formula & functional & remark & work of separation [J/m²] \\
\hline
cubic aluminum(100) on a cubic rubidium auride (110) substrate & ML-r2SCAN+rVV10 & this method failed a lab check & 0.94 \\
tetragonal indium(101) on a cubic potassium magnesium fluoride (100) substrate & ML-r2SCAN+rVV10 & this method failed a lab check & 0.33 \\
tetragonal molybdenum monoboride (001) on a hexagonal zirconium(10-11) substrate & ML-r2SCAN+rVV10 & this method failed a lab check & 4.69 \\
cubic FeNi3(100) on a cubic tetracalcium trialuminate (100) substrate & ML-r2SCAN+rVV10 & this method failed a lab check & 1.04 \\
trigonal silver subfluoride (10-10) on a rhombohedral Ba3Nb2O8(01-12) substrate & ML-r2SCAN+rVV10 & this method failed a lab check & 1.09 \\
hexagonal titanium(0001) on a tetragonal silver indium telluride (110) substrate & ML-r2SCAN+rVV10 & this method failed a lab check & 2.28 \\
hexagonal thulium(0001) on a cubic zinc sulfide (100) substrate & ML-r2SCAN+rVV10 & this method failed a lab check & 2.94 \\
cubic TiIr3(110) on a tetragonal molybdenum trioxide (001) substrate, coincidence cell 2 & ML-r2SCAN+rVV10 & this method failed a lab check & 1.91 \\
R-3m Bi(0001) on P-31m PbSb2O6(10-12) & ML-r2SCAN+rVV10 & this method failed a lab check & 0.49 \\
cubic tantalum carbide (100) on a cubic niobium(110) substrate & ML-r2SCAN+rVV10 & this method failed a lab check & 3.71 \\
cubic scandium trialuminide (111) on a cubic nickel oxide (100) substrate & ML-r2SCAN+rVV10 & this method failed a lab check & 1.91 \\
hexagonal LiPd(0001) on a cubic copper(100) substrate, coincidence cell 3 & ML-r2SCAN+rVV10 & this method failed a lab check & 3.07 \\
F-43m BP(111)B on Fm-3m SrS(100) & ML-r2SCAN+rVV10 & this method failed a lab check & 0.92 \\
Im-3m Nb(110) on Fm-3m PbS(110) & ML-r2SCAN+rVV10 & this method failed a lab check & 2.51 \\
Fm-3m NaBr(110) on P63/mmc InSe(0001) & ML-r2SCAN+rVV10 & this method failed a lab check & 0.19 \\
hexagonal trititanium aluminide (0001) on a monoclinic hafnium triselenide (001) substrate & ML-r2SCAN+rVV10 & this method failed a lab check & 2.49 \\
C2/c Ta2O5(111) on Pnna GeAsSe(001) & ML-r2SCAN+rVV10 & this method failed a lab check & 0.36 \\
cubic Ca3PN(110) on a tetragonal barium titanate (100) substrate & ML-r2SCAN+rVV10 & this method failed a lab check & 1.92 \\
I4/mmm Ba2ZrO4(001) on F-43m BP(110) & ML-r2SCAN+rVV10 & this method failed a lab check & 0.35 \\
monoclinic lanthanum niobate (110) on a cubic copper niobium selenide (100) substrate & ML-r2SCAN+rVV10 & this method failed a lab check & 0.95 \\
P4mm BaTiO3(100) on Ia-3 Sc2O3(110) & ML-r2SCAN+rVV10 & this method failed a lab check & 2.04 \\
rhombohedral RbTbS2(0001) on a hexagonal thallium indium disulfide (0001) substrate & ML-r2SCAN+rVV10 & this method failed a lab check & 0.79 \\
cubic magnesium selenide (100) on an orthorhombic Ru4Si3(001) substrate & ML-r2SCAN+rVV10 & this method failed a lab check & 1.29 \\
tetragonal diplatinum silicide (100) on a tetragonal AlGaAs2(001) [zincblende (100)] substrate & ML-r2SCAN+rVV10 & this method failed a lab check & 1.58 \\